Machine-learning estimates, not calculations

When a ZnS (100) [F4̄3m]/Na₂HgO₂ (001) [I4/mmm] stack is calculated with ML-estimated r2SCAN+rVV10, the work of interfacial separation is 0.7 J/m².